ML estimates for materials that may not exist (not first-principles results).

Calculations on a-Hf0.76Ge0.14Ta0.05Si0.05O2.025 with ML-r²SCAN+rVV10 (remark: a learned potential made the glass) yield a material density of 8.31 g/cc.
Calculations on Pd and H on each other's sites in Pd2TlH [I-4m2] (charge: 0) with ML-r2SCAN meta-GGA yield an energy cost of swapping two nearby atoms of 1.23 eV.
Calculations on CsGa6Cu3Se17 [#166] with ML-r2SCAN meta-GGA yield a predicted band-gap energy of 0.03 eV.
Calculations on Ba4VGeCl12 [P21/c] with ML-r²SCAN+U+rVV10 yield an electron effective mass of 7.4 mₑ.
With ML-r²SCAN+rVV10, we obtain for SrGeP2 [#122] (temperature: 300) an isotropic average of the lattice thermal conductivity tensor at 300 K without isotopic disorder (phonon Boltzmann equation, r2SCAN meta-GGA) of 1.18 W/(m K).
Calculations on a (112)-oriented PtFe3 surface [#139] with ML-RPBE yield a ΔE_CH3* (RPBE) of 0.66 eV.
Calculations on interstitial La in CsLaTi2O6 [#221] (in the growth that favours it most) with ML-r²SCAN with HSE06 band edges (remark: further charges may be stable) yield an E_form (E_F at midgap) of 1.86 eV.
Calculations on the (021) surface of Sr7Zn3N2 [Cmmm] with ML-r2SCAN meta-GGA yield a surface energy per unit area of 0.50 J/m².
With ML-r2SCAN meta-GGA, we obtain for bilayer iridate Sr3Ir2O7 [#139] an unscreened plasma frequency of 2.80 eV.
With ML-r2SCAN meta-GGA, we obtain for lithium metavanadate (LiVO3) [#148] an ε_elec from r2SCAN of 5.24.
Calculations on the YIn/AlGaAs2 (110) contact with ML-r2SCAN meta-GGA yield an interfacial energy of -0.75 J/m².
Calculations on Sr3La2UN6 [#12] with ML-HSE06 hybrid DFT yield a predicted band-gap energy of 2.15 eV.
Calculations on the Pt2Ge/SiGe (100) contact with ML-r²SCAN with HSE06 band edges (remark: this method failed a lab check) yield a Schottky barrier height for electrons of 0.83 eV.
Calculations on Y16Cu4Ni3IrRh8 [R-3m] with ML-r2SCAN meta-GGA yield a B_0 of 100 GPa.
With ML-r2SCAN meta-GGA, we obtain for GeS2 [P21/c] a B_0 of 11.9 GPa.
Calculations on Mg2Rh3Sn [#164] with ML-r2SCAN meta-GGA yield an unscreened plasma frequency of 4.66 eV.